Estimates for ideal, clean interfaces

Within estimated r2SCAN+rVV10, ZrS(001) (P4/nmm) deposited on Li$_{2}$PdO$_{2}$(001) (Immm) (remark: this method failed a lab check: work of separation) is found to have a work of separation of 1.2 J m⁻².